We used a machine-learned model to estimate what the named method would give for every value below; these are not calculations or measurements. Some random noise has been added.

The pair binding energy obtained with surrogate HSE06 for an empty Sc lattice site in Sc2O3 after capturing one Mo atom in an interstitial position (remark: all defects neutral) is 9.9 eV.
For 3C-SiC with a single Zr interstitial sitting right next to N at an interstitial site, surrogate HSE06 gives the defect-pair binding energy (all species neutral, positive for attraction) as 3.0 eV.
The defect-defect binding energy for Se at a site normally held by O directly beside Pt occupying one La site in hexagonal La2O3 (remark: all defects neutral), according to surrogate HSE06, is 1.19 eV.
The short answer is that the surrogate HSE06 association energy (energy released on pairing, with all species neutral) for a defect pair in zinc-blende ZnS with Ba occupying one Zn site next to Br substituting for S is 1.1 eV.
